Calculated results with some random noise added

approximate r2SCAN predicts that V$_{Co}$-mediated Re$_{Co}$ diffusion in fluorite-type CoSi$_2$ has a migration energy (E$_m$) for three-dimensional transport of 2.72 eV.
approximate HSE06 predicts that Ge migration by the interstitial mechanism in HfZrO4 (Pc) (ordered ferroelectric, charge +4) has a migration energy barrier along the [1 0 0] direction of 1.98 eV.
approximate HSE06 predicts that K$_{i}$ migration in α-quartz GeO$_2$ (1+ charge state) has a migration energy barrier along the [0 0 1] direction of 0.11 eV.
approximate r2SCAN gives Be$_{i}$ migration in zinc-blende BAs (2+ charge state) a migration energy (E$_m$) for three-dimensional transport of 0.47 eV.
approximate r2SCAN gives Ar migration by the interstitial mechanism in CdTe (F-43m) (zinc-blende, charge 0) a migration energy (E$_m$) for three-dimensional transport of 0.97 eV.
approximate HSE06 predicts that V$_{Si}$-mediated O$_{Si}$ diffusion in 3C-SiC (2- charge state, unpaired electrons: 2) (remark: If the spin changes on the way, to 0 unpaired electrons, the barrier in r2SCAN could be as low as 6.79 eV; If the spin changes on the way, to 0 unpaired electrons, the barrier in HSE06 could be as low as 6.85 eV; In r2SCAN, in the smaller cell, this record's own spin lies at only 7.41 eV at the highest saddle of the path with 0 unpaired electrons) has a migration energy (E$_m$) for three-dimensional transport of 8.43 eV.
approximate r2SCAN gives interstitial vanadium diffusion in zinc-blende BN (2+ charge state, unpaired electrons: 3) (remark: If the spin changes on the way, to 1 unpaired electrons, the barrier in r2SCAN could be as low as 1.42 eV; If the spin changes on the way, to 1 unpaired electrons, the barrier in HSE06 could be as low as 1.44 eV) a migration energy (E$_m$) for three-dimensional transport of 2.35 eV.
approximate r2SCAN gives V$_{In}$-mediated B$_{In}$ diffusion in zinc-blende InP (3- charge state) a migration energy (E$_m$) for three-dimensional transport of 2.39 eV.
approximate r2SCAN gives Pd$_{i}$ migration in wurtzite AlN (neutral charge state) an E$_m$ in the (0 0 1) plane of 0.97 eV.
approximate r2SCAN predicts that Cl migration by the interstitial mechanism in C (Fd-3m) (diamond-cubic, charge +1) has a migration energy (E$_m$) for three-dimensional transport of 0.51 eV.
approximate r2SCAN predicts that Pt$_{i}$ migration in wurtzite ZnO (1+ charge state, unpaired electrons: 1) has an E$_m$ in the (0 0 1) plane of 0.66 eV.
approximate r2SCAN gives Au$_{i}$ migration in bixbyite Y$_2$O$_3$ (1- charge state) a migration energy (E$_m$) for three-dimensional transport of 2 eV.
approximate HSE06 predicts that Mo migration by the interstitial mechanism in ZnSe (F-43m) (zinc-blende, charge +3, unpaired electrons: 3) has a migration energy (E$_m$) for three-dimensional transport of 1.42 eV.
approximate r2SCAN gives Au$_{i}$ migration in zircon-type ZrSiO$_4$ (1- charge state) a migration energy barrier along the [0 0 1] direction of 0.67 eV.
approximate r2SCAN predicts that Ru$_{i}$ migration in zinc-blende GaAs (2+ charge state) (remark: At the highest saddle the closed shell isn't the lowest electronic state; If the spin changes on the way, to 2 unpaired electrons, the barrier in r2SCAN in the smaller cell could be as low as 1.29 eV; If the spin changes on the way, to 4 unpaired electrons, the barrier in r2SCAN in the smaller cell could be as low as 1.36 eV) has a migration energy (E$_m$) for three-dimensional transport of 1.49 eV.
approximate r2SCAN predicts that Fe$_{i}$ migration in polar orthorhombic HfO$_2$ (3+ charge state, unpaired electrons: 1) (remark: If the spin changes on the way, to 5 unpaired electrons, the barrier in r2SCAN could be as low as 2.20 eV; If the spin changes on the way, to 5 unpaired electrons, the barrier in HSE06 could be as low as 2.04 eV; If the spin changes on the way, to 3 unpaired electrons, the barrier in r2SCAN in the smaller cell could be as low as 2.30 eV) has a migration energy barrier along the [0 0 1] direction of 2.56 eV.
approximate r2SCAN predicts that H$_{i}$ migration in bcc Nb has a migration energy (E$_m$) for three-dimensional transport of 0.02 eV.
approximate r2SCAN gives Pt$_{i}$ migration in θ-Al$_2$O$_3$ (2+ charge state) a migration energy barrier along the [0 1 0] direction of 1.01 eV.
approximate r2SCAN gives Ge migration by the interstitial mechanism in MoS2 (P63/mmc) (bulk 2H, charge +2) (remark: r2SCAN's barrier changed by -0.16 eV from the smaller supercell to the larger, so it may not be converged in the cell's size) an E$_m$ in the (0 0 1) plane of 1.64 eV.
approximate HSE06 predicts that Be$_{i}$ migration in anatase TiO$_2$ (2+ charge state) has a migration energy (E$_m$) for three-dimensional transport of 1.41 eV.
approximate r2SCAN gives Pt$_{i}$ migration in rhombohedral LiTaO$_3$ (neutral charge state) a migration energy barrier along the [2 1 1] direction of 0.48 eV.
approximate r2SCAN gives V$_{Zn}$-mediated Ti$_{Zn}$ diffusion in zinc-blende ZnS (neutral charge state) a migration energy (E$_m$) for three-dimensional transport of 0.93 eV.
approximate r2SCAN gives Ge$_{i}$ migration in tetragonal SrTiO$_3$ (4+ charge state) a migration energy (E$_m$) for three-dimensional transport of 0.5 eV.
approximate r2SCAN gives H$_{i}$ migration in rhombohedral YOF (1- charge state) a migration energy (E$_m$) for three-dimensional transport of 1.18 eV.